Sb on Ga2AsSb (001)
functional: ML-r²SCAN
interface energy: 0.53 J/m²

Al4IrCo3 (Im-3m, No. 229), (321) surface plane
functional: ML-r²SCAN
surface energy: 2.64 J/m2

mercury sulfide (HgS) (P3_221, No. 154), H at an interstitial site (H(i))
functional: an ML model of the study of a defect (r2SCAN+rVV10, against HSE06's band edges)
remark: further charges may be stable
defect's formation energy in mid-gap, under the growth that favours it: 1.02 eV

crystalline Re3Ti on an a-HfO2 substrate
functional: ML-r²SCAN
remark: a learned potential made the glass; this method failed a lab check
effective work function: 4.13 eV

monolayer SnO on Ta(111)
functional: ML-r2SCAN+rVV10 with HSE06 band edges
remark: this method failed a lab check
electron barrier: 1.83 eV

a-H0.51Si0.49 (density 2.145 g/cm³)
functional: ML-r2SCAN+rVV10
remark: a learned potential made the glass
Young's modulus: 81 GPa

RbTaCl6 (C2/c)
functional: ML-HSE06
estimated band gap: 4.02 eV

R-3m Sb(01-15) on Pmn21 AgCu2PS4(010)
functional: ML-r2SCAN+rVV10 with HSE06 band edges
remark: this method failed a lab check
electron barrier: 1.23 eV

LuLiTe2 (P3m1, No. 156), (11-20) surface plane, from the bulk band edges
functional: ML-r²SCAN
ionization energy: 5.24 eV

stack of two MoAg2S4 monolayers
functional: ML-r2SCAN+rVV10
remark: this method failed a lab check
work of separation: 0.247 J/m²

P-3m1 La2O2Se(01-11) on Fd-3m Si(100)
functional: ML-r2SCAN+rVV10 with HSE06 band edges
valence offset (film less substrate): -1.70 eV

RhNb3O10 (Pm), Ti on Nb's site
functional: ML-r2SCAN with HSE06 band edges
remark: further charges may be stable
transition level above valence band (0/-1): 0.58 eV

AlAu6Hf (C2/m, No. 12), (310) surface plane
functional: ML-RPBE
adsorption energy of H by RPBE: 0.01 eV

hafnium (Hf) (P6_3/mmc, No. 194), dilute Ag dopant
functional: ML-r²SCAN
heat of solution from its element: 0.45 eV

ZnOBr2 (Cm, No. 8)
functional: ML-r²SCAN
mean electron effective mass: 1.26 m_e

TbNiIn (P-62m)
functional: ML-r²SCAN
phonon-limited resistivity at 300 K: 51 μΩ cm